Q: What does ML-r²SCAN give for the In2 Pt4 Sc1 Y1(0001) surface in P-6m2, no. 187?
A: The E_vac − EF is 3.57 eV.

Task: estimate the ML-r²SCAN+rVV10 with HSE06 band edges result for N on the Se site (N_{Se}) in Al1 Se2 in P1, no. 1 (growth conditions giving the lowest defect formation energy) (remark: further charges may be stable).
Answer: formation energy (EF = Eg/2) 2.05 eV

Q: What does ML-r²SCAN give for Ir4 Si14 Ta8 V1 in P-62m, no. 189?
A: The elastic shear modulus is 109 GPa.

Q: What does ML-r²SCAN give for the interface between largely disordered IrPb and HfO2, interfacial oxygen 7 nm⁻² (remark: a learned potential made the glass; this method failed a lab check)?
A: The effective work function of the metal on the dielectric is 5.18 eV.

Q: What does ML-r²SCAN give for a-SiO2-B2O3-TiO2-Al2O3 (molar ratio 61.6:11:22.1:5.2) (remark: a learned potential made the glass)?
A: The ε(0) is 5.36.

Q: What does ML-r²SCAN give for Ba on α-Ga2O3(0001)?
A: The specific interfacial energy is -3.91 J/m².

Task: estimate the ML-HSE06 with spin–orbit coupling result for GaSb/MgS1−xSex (x = 0.6875), pseudomorphic on GaAs(001) (remark: this method failed a lab check).
Answer: valence-band edge of GaSb above that of MgS0.3125Se0.6875 2.54 eV

Task: estimate the ML-r²SCAN+rVV10 result for a-ZrO2-Ta2O5-In2O3-GeO2 (molar ratio 49:21.1:15:15) (remark: a learned potential made the glass).
Answer: energy of formation -2.91 eV/atom